Estimates, from a fitted model

Each compound, then its ML-estimated enthalpy of formation ΔH_f [eV per atom]
Cs3MoN3 is -0.47
Fm-3m InPt2Sn is -0.57
Sr2HoTaPt2Se10 is -1.16
Hf5Pb3 is -0.36
Pnma BrOSb is -1.12
Zr3Li3GaN6 is -1.32
Rb2Br2O3F6 is -1.33
CoBrO4 is -0.43
K2SnF6 is -2.98
GeBi2Se4 is -0.34
NaHoH4 is -0.51
Mo1.11Pt0.89 is -0.28
Cs2Mg2Sb2O7 is -2.16
NCl3 is 0.09
Pbca CaP is -1.21
InAlCe is -0.56